Learned estimates of DFT results (not simulated directly):

formula & space group & method & remark & result \\
\hline
junction between silicon and Si0.65625Ge0.25Sn0.09375, strained to Si0.25Ge0.75 (001) & - & ML-HSE06+SOC & this method failed a lab check & conduction-band edge of Si0.65625Ge0.25Sn0.09375 above that of Si 0.42 eV \\
BaSn3O4 & P21/c & ML-r²SCAN+rVV10 & - & formation energy -1.87 eV per atom \\